Machine-learned estimates follow: all values approximate what the named method would give, and none is a calculation or measurement. Some random noise has been added.

ML-HSE06 | a complex of Sc on the Ga sublattice and Sn occupying one Ga site at nearest-neighbour separation in GaSb (F-43m) | binding energy (neutral pair relative to its separate neutral parts, positive if bound) | 0.7 eV
ML-HSE06 puts the binding energy (neutral pair relative to its separate neutral parts, positive if bound) for the F-on-O substitution in the first coordination shell of a vacant O site in hafnon, HfSiO4 at 1.0 eV.
For P on the O sublattice paired with substitutional Hf on the Si site at nearest-neighbour distance in SiO2 (P3221), we find the ML-HSE06 pair stabilization energy (energy saved by combining two neutral defects into a neutral complex) to be -0.4 eV.
Based on ML-HSE06, the pair binding energy for the nearest-neighbour configuration of substitutional As on the N site and the S interstitial in wurtzite AlN (remark: all defects neutral) is estimated at 0.8 eV.
